AgCuAl10S16 (P-4m2, no. 115); ML-r2SCAN meta-GGA; valence-band separation Ev1 − Ev2: 0.004 eV
Sn3Sb4 (P-43m); ML-r2SCAN meta-GGA; valence-band separation Ev1 − Ev2: 0.004 eV
Fr2AsPH4O8 (P21/c, no. 14); ML-r2SCAN meta-GGA; valence-band separation Ev1 − Ev2: 0.000 eV
SrAlAsO5 (C2/c, no. 15); ML-r2SCAN meta-GGA; valence-band separation Ev1 − Ev2: 0.207 eV
La3Si8Sb8Te21 (R-3, no. 148); ML-r2SCAN+rVV10; valence-band separation Ev1 − Ev2: 0.052 eV
KCu2ICl2 (P21/m, no. 11); ML-r2SCAN+rVV10; valence-band separation Ev1 − Ev2: 0.008 eV
K2AsF5 (Cmcm, no. 63); ML-r2SCAN meta-GGA; valence-band separation Ev1 − Ev2: 0.003 eV
SrCaMgAs2 (Cmc21, no. 36); ML-r2SCAN+rVV10; valence-band separation Ev1 − Ev2: 0.180 eV
Na9SrTa6In3O26 (P-1, no. 2); ML-r2SCAN meta-GGA; valence-band separation Ev1 − Ev2: 0.004 eV
Ti2Pd2GaSb (I-42d, no. 122); ML-r2SCAN meta-GGA; valence-band separation Ev1 − Ev2: 0.002 eV
BaGaFeO4 (C2); ML-r2SCAN meta-GGA; valence-band separation Ev1 − Ev2: 0.021 eV
O13H9BrBe4 (Cc); ML-r2SCAN+rVV10; valence-band separation Ev1 − Ev2: 0.003 eV